# Learned estimates of DFT results for real and hypothetical materials

TeSO4 (Cc), I on Te's site by an ML model of the study of a defect (r2SCAN, against HSE06's band edges) (remark: further charges may be stable) → defect formation energy E_f (EF at midgap, most favorable chemical potentials) 1.36 eV
tantalum diantimonide (10-1) contact to sodium sulfide (111) by ML-r2SCAN+rVV10 with HSE06 band edges (remark: this method failed a lab check) → electron barrier height 2.58 eV
PdNiV (Pmmn) by ML-r2SCAN → bulk elastic modulus 197 GPa
silicon/silicon heterojunction, strained to Ge0.9Sn0.1 (110) by ML-HSE06 with spin–orbit coupling (remark: this method failed a lab check) → valence-band offset (first layer minus the second layer) 0.00 eV